Values estimated by a neural network for real and hypothetical materials (not first-principles results):

Ni(111) on Y2Si2O7(110) (thortveitite structure) was studied in ML-r²SCAN+rVV10 (remark: this method failed a lab check), where its interfacial work of separation equals 1.18 J/m2.